Learned estimates of DFT results for possibly hypothetical materials:

CaVP2O7(010) surface in P-1, triclinic, from the bulk band edges
functional: ML-HSE06
E_vac − E_VBM: 4.97 eV

SiC3 in P63mc, (11-20) surface, from the bulk band edges
functional: ML-HSE06
E_vac − E_VBM: 5.82 eV

B4AsP3(110) surface in I-42m, tetragonal, from the bulk band edges
functional: ML-r²SCAN+rVV10
E_vac − E_VBM: 5.46 eV

NaCSO3F3(0001) surface in R-3, rhombohedral, from the bulk band edges
functional: ML-HSE06
E_vac − E_VBM: 8.93 eV

CdMg4Te5 in I-4m2, (114) surface, from the bulk band edges
functional: ML-HSE06
E_vac − E_VBM: 6.13 eV

Li5GaO4(102) surface in Pbca, orthorhombic, from the bulk band edges
functional: ML-HSE06
E_vac − E_VBM: 6.23 eV

Sn15SiO32(111) surface in Fmmm, orthorhombic, from the bulk band edges
functional: ML-HSE06
E_vac − E_VBM: 8.47 eV

K2MoO4(001) surface in Fddd, orthorhombic, from the bulk band edges
functional: ML-HSE06
E_vac − E_VBM: 7.99 eV